| Compound | Theory | Remark | Result |
|---|---|---|---|
| Al0.125Ga0.875Sb/In0.125Al0.875As0.5625Sb0.4375 on Al0.5625Ga0.4375Sb(001) | ML-HSE06 with spin–orbit coupling | this method failed a lab check | valence band offset of Al0.125Ga0.875Sb with respect to In0.125Al0.875As0.5625Sb0.4375 0.50 eV |
| Cu1−xGex (x = 0.59375)/GaAs0.3125P0.4375Sb0.25 on Si0.5Ge0.5(001) | ML-HSE06 with spin–orbit coupling | this method failed a lab check | valence band offset of Cu0.40625Ge0.59375 with respect to GaAs0.3125P0.4375Sb0.25 0.20 eV |
| AlxGa1−xAs (x = 0.25)/GaAs on Zn0.25Mg0.75S(001) | ML-HSE06 with spin–orbit coupling | this method failed a lab check | valence band offset of Al0.25Ga0.75As with respect to GaAs -0.16 eV |
| Zn0.625Mg0.375S/GaAs on GaAs(001) | ML-HSE06 with spin–orbit coupling | this method failed a lab check | valence band offset of Zn0.625Mg0.375S with respect to GaAs -1.81 eV |
| HgxCd1−xS (x = 0.0625)/GaAs1−xSbx (x = 0.375) on GaAs(001) | ML-HSE06 with spin–orbit coupling | this method failed a lab check | valence band offset of Hg0.0625Cd0.9375S with respect to GaAs0.625Sb0.375 -1.76 eV |
| AlAs0.25P0.75/GaAs on Si0.75Ge0.25(001) | ML-HSE06 with spin–orbit coupling | this method failed a lab check | valence band offset of AlAs0.25P0.75 with respect to GaAs -1.03 eV |
| Hg0.375Zn0.625S0.625Se0.375/Al0.1875Ga0.8125As on GaAs(001) | ML-HSE06 with spin–orbit coupling | this method failed a lab check | valence band offset of Hg0.375Zn0.625S0.625Se0.375 with respect to Al0.1875Ga0.8125As -0.73 eV |
| AlxGa1−xAs (x = 0.875)/Hg0.0625Zn0.9375S0.625Se0.25Te0.125 on InP(001) | ML-HSE06 with spin–orbit coupling | this method failed a lab check | valence band offset of Al0.875Ga0.125As with respect to Hg0.0625Zn0.9375S0.625Se0.25Te0.125 0.35 eV |
| Zn0.9375Cd0.0625S0.375Te0.625/In0.9375Al0.0625As0.875P0.125 on Al0.5625Ga0.4375As0.25Sb0.75(001) | ML-HSE06 with spin–orbit coupling | this method failed a lab check | valence band offset of Zn0.9375Cd0.0625S0.375Te0.625 with respect to In0.9375Al0.0625As0.875P0.125 -0.16 eV |
| Si1−xGex (x = 0.65625)/Si1−xGex (x = 0.75) on Ge(110) | ML-HSE06 with spin–orbit coupling | this method failed a lab check | valence band offset of Si0.34375Ge0.65625 with respect to Si0.25Ge0.75 -0.05 eV |
| In0.125Ga0.875As0.25Sb0.75/InP on GaSb(001) | ML-HSE06 with spin–orbit coupling | this method failed a lab check | valence band offset of In0.125Ga0.875As0.25Sb0.75 with respect to InP 0.74 eV |
| In0.0625Al0.0625Ga0.875P/GaAs0.9375P0.0625 on Si(001) | ML-HSE06 with spin–orbit coupling | this method failed a lab check | valence band offset of In0.0625Al0.0625Ga0.875P with respect to GaAs0.9375P0.0625 -0.61 eV |
| InxGa1−xSb (x = 0.1875)/In0.125Al0.6875Ga0.1875Sb on GaSb(110) | ML-HSE06 with spin–orbit coupling | this method failed a lab check | valence band offset of In0.1875Ga0.8125Sb with respect to In0.125Al0.6875Ga0.1875Sb 0.31 eV |
| InxAl1−xN (x = 0.0625)/AlxGa1−xN (x = 0.875) on GaN(0001) | ML-HSE06 with spin–orbit coupling | this method failed a lab check | valence band offset of In0.0625Al0.9375N with respect to Al0.875Ga0.125N -0.07 eV |
| Si1−xGex (x = 0.21875)/Ge on Si0.5Ge0.5(001) | ML-HSE06 with spin–orbit coupling | this method failed a lab check | valence band offset of Si0.78125Ge0.21875 with respect to Ge -0.69 eV |
| InxGa1−xP (x = 0.375)/In0.3125Al0.1875Ga0.5As0.5Sb0.5 on GaP(001) | ML-HSE06 with spin–orbit coupling | this method failed a lab check | valence band offset of In0.375Ga0.625P with respect to In0.3125Al0.1875Ga0.5As0.5Sb0.5 -1.22 eV |
| Hg0.375Zn0.625S0.625Se0.375/MgS on Hg0.3125Zn0.6875Se(110) | ML-HSE06 with spin–orbit coupling | this method failed a lab check | valence band offset of Hg0.375Zn0.625S0.625Se0.375 with respect to MgS 1.41 eV |
| AlxGa1−xAs (x = 0.5)/Al0.6875Ga0.3125As0.75Sb0.25 on GaAs(110) | ML-HSE06 with spin–orbit coupling | this method failed a lab check | valence band offset of Al0.5Ga0.5As with respect to Al0.6875Ga0.3125As0.75Sb0.25 -0.38 eV |
| GaAs1−xPx (x = 0.1875)/AlSb on AlSb(001) | ML-HSE06 with spin–orbit coupling | this method failed a lab check | valence band offset of GaAs0.8125P0.1875 with respect to AlSb 0.23 eV |
| GaAs1−xPx (x = 0.375)/AlAs on GaAs(001) | ML-HSE06 with spin–orbit coupling | this method failed a lab check | valence band offset of GaAs0.625P0.375 with respect to AlAs 0.48 eV |
| InxAl1−xN (x = 0.3125)/AlN on Mg0.0625Zn0.9375O(0001) | ML-HSE06 with spin–orbit coupling | this method failed a lab check | valence band offset of In0.3125Al0.6875N with respect to AlN 0.32 eV |
| Ge/In0.1875Al0.0625Ga0.75As0.5Sb0.5 on InP(001) | ML-HSE06 with spin–orbit coupling | this method failed a lab check | valence band offset of Ge with respect to In0.1875Al0.0625Ga0.75As0.5Sb0.5 0.27 eV |
| InxAl1−xN (x = 0.0625)/InxGa1−xN (x = 0.0625) on AlN(10−10) | ML-HSE06 with spin–orbit coupling | this method failed a lab check | valence band offset of In0.0625Al0.9375N with respect to In0.0625Ga0.9375N -0.86 eV |
| AlxGa1−xN (x = 0.5)/In0.125Al0.5Ga0.375N on ZnO(10−10) | ML-HSE06 with spin–orbit coupling | this method failed a lab check | valence band offset of Al0.5Ga0.5N with respect to In0.125Al0.5Ga0.375N -0.08 eV |